At the ML-r2SCAN meta-GGA level, B₆Fe₂₁Nb₂ (space group Fm3̄m) shows a transport spin polarisation of 52 %.
According to ML-r2SCAN meta-GGA, CrMoSc (space group P3m1) has a transport spin polarisation of 0 %.